Surrogate-model predictions

1. hexagonal GaN, Li_Ga-C_i pair: ML-HSE06 charge-conserving binding energy for Li_Ga(-2) + C_i(+1) → Li_Ga–C_i(-1) 2.36 eV
2. anatase TiO2, 1NN complex of the Mn-on-Ti substitution with the V_O defect: ML-predicted HSE06 binding energy (positive if they attract) (Mn_Ti(+1) + v_O(+2) → Mn_Ti–v_O(+3)) -0.03 eV